Estimated by a model fitted to DFT

Compound; Functional; Remark; Work of separation [J/m²]
Fm-3m Pt(111)/R-3 ZnSnF6(01-12); surrogate r2SCAN+rVV10; this method failed a lab check: work of separation; 0.51
Pnma Fe3C(010)/P4/mmm PdHg(101); surrogate r2SCAN+rVV10; -; 3.09
Au(001) on PbWO4(101) (scheelite structure); surrogate r2SCAN+rVV10; this method failed a lab check: a work of adhesion's change between two substrates; 0.54
R-3m KHoS2(0001) on Fm-3m CaF2(110); surrogate r2SCAN+rVV10; -; 0.29
P-6m2 GaSe(0001)/R-3m AgScO2(01-12); surrogate r2SCAN+rVV10; -; 0.41
Pm-3m TiRe(111)/F-43m ZnS(110); surrogate r2SCAN+rVV10; this method failed a lab check: work of separation; 2.25
P4/nmm ZrSiS(001) on P6222 NbSi2(10-11); surrogate r2SCAN+rVV10; -; 1.27
interface between NiAl(110) and B-terminated Ta2B(001) (CuAl2 type); surrogate r2SCAN+rVV10; this method has passed no lab check, and failed one on pairs that react; 3.59
Pmmn RuB2(100)/Fddd RuGa2(001); surrogate r2SCAN+rVV10; this method failed a lab check: work of separation; 3.76
Y(0001) on Ti2N(111) (anti-rutile structure); surrogate r2SCAN+rVV10; this method has passed no lab check, and failed one on pairs that react; 2.53
Cmcm TaB(010)/Fm-3m KH(110); surrogate r2SCAN+rVV10; this method failed a lab check: work of separation; 1.27
Fd-3m YNi2(111)/Pm-3m TiTc(110); surrogate r2SCAN+rVV10; -; 3.37
Im-3m Na(110)/P6_3/mcm Ti5Si3(10-11); surrogate r2SCAN+rVV10; -; 1.15
Fd-3m LaRh2(110)/F-43m LuNiSb(110); surrogate r2SCAN+rVV10; this method failed a lab check: work of separation; 2.6
Pnma NiSi(001)/Cmcm CaAg(001); surrogate r2SCAN+rVV10; -; 2.25
Ru(0001) on CaWO4(001) (scheelite structure); surrogate r2SCAN+rVV10; this method failed a lab check: a work of adhesion's change between two substrates; 0.94
Pnnm FeAs2(101)/C2/m Ga2O3(100); surrogate r2SCAN+rVV10; -; 0.76
P-3m1 Co2AlSi2(0001)/P6_3/mmc Zr3Al3C5(0001); surrogate r2SCAN+rVV10; -; 2.47
I4/mcm Co2B(110)/Fm-3m TiN(100); surrogate r2SCAN+rVV10; -; 2.88
interface between Ce(111) and NbN(001) (rock salt type); surrogate r2SCAN+rVV10; this method has passed no lab check, and failed one on pairs that react; 2.56
P63/mcm Zr5Ge3(10-10) on R-3m AgScO2(0001); surrogate r2SCAN+rVV10; this method failed a lab check: work of separation; 2.81
interface between Pb(111) and YTaO4(010) (M′-fergusonite type); surrogate r2SCAN+rVV10; this method failed a lab check: a work of adhesion's change between two substrates; 0.44
R-3m Sr3V2O8(0001)/Fm-3m ZrO2(111); surrogate r2SCAN+rVV10; -; 0.51
F-43m ZnTe(100)/I4_1/a SrZnF4(001); surrogate r2SCAN+rVV10; -; 0.35
Pmmn Cu3Ge(100)/Cmcm KCuO2(010); surrogate r2SCAN+rVV10; this method failed a lab check: work of separation; 0.32
interface between Tl(0001) and TeO2(101) (paratellurite type); surrogate r2SCAN+rVV10; this method failed a lab check: a work of adhesion's change between two substrates; 0.43
Pm-3m Pd3Sn(100)/C2/m MgV2O6(10-1); surrogate r2SCAN+rVV10; this method failed a lab check: work of separation; 1.04
Pnnm NiSb2(110)/Fm-3m LaH2(110); surrogate r2SCAN+rVV10; -; 1.62
Im-3m Na(110)/Pm-3m LaPd3(100); surrogate r2SCAN+rVV10; -; 1.69
Pm-3m Ni3Ge(111)/P3_112 V6C5(0001); surrogate r2SCAN+rVV10; -; 4.92
Pm-3m SrMg(100)/P6_3/mmc Ti(10-11); surrogate r2SCAN+rVV10; -; 2.13
Fd-3m LuRh2(110)/F-43m InSb(110); surrogate r2SCAN+rVV10; this method failed a lab check: work of separation; 2.43